Learned estimates of DFT results for possibly hypothetical materials (not calculations)

Q: What does ML-DFT-r2SCAN give for the (0001) surface plane of francium tantalum oxide FrTaO3 in R-3?
A: The E_vac − E_VBM is 3.94 eV.

Q: What does ML-DFT-PBEsol give for intermetallic SnBe4Al in P2?
A: The bulk resistivity at room temperature is 10.3 μΩ·cm.

Task: estimate the ML-HSE06 with spin-orbit coupling where it matters, averaged at 300 K, over all directions result for ErNiAg4W2S9 in P-1.
Answer: average effective mass of holes with the HSE06 hybrid functional 1.54 m_e

Task: estimate the ML-r2SCAN+rVV10 result for a stack of two ZrAlTe monolayers (remark: this method failed a lab check).
Answer: work of separation W_sep 0.421 J/m^2